Surrogate-model predictions (not simulated directly).

ML-DFT (r2SCAN) predicts that TiMg3O5 (Cmcm) (T = 300 K) has a percentage contribution of four-phonon processes to the scattering of heat-carrying phonons of 11.
ML-r2SCAN+rVV10 predicts that Ge2N2S6 (Pc) (T = 300 K) has a percentage contribution of four-phonon processes to the scattering of heat-carrying phonons of 19.
ML-DFT (r2SCAN) gives Y2SmLaSe2O12 (P-1) (T = 300 K) a percentage contribution of four-phonon processes to the scattering of heat-carrying phonons of 6.
ML-DFT (r2SCAN) predicts that AgZrO5P (P21/c) (T = 300 K) has a percentage contribution of four-phonon processes to the scattering of heat-carrying phonons of 20.